Neural-network predictions for materials that may not exist (not first-principles results)

CaPd3P [Aea2], neutral Pd vacancy, Pd-rich
functional: ML-PBEsol
energy of formation: 1.14 eV

AgCd3(CO3)4 [C2], neutral O vacancy, O-rich
functional: ML-r²SCAN
energy of formation: 1.66 eV

Si8ON7 [Fm-3m, No. 225], neutral vacant nitrogen site, N-rich
functional: ML-r²SCAN
energy of formation: 4.30 eV

TiNiGe [Pnma], neutral Ti vacancy, Ti-rich
functional: ML-r²SCAN
energy of formation: 3.23 eV